Surrogate-model predictions

{"compound": "P63/mcm Hf5Si3(10-10) on Fm-3m ThN(111)", "method": "ML-estimated r2SCAN+rVV10", "interfacial work of separation [J/m2]": 2.93}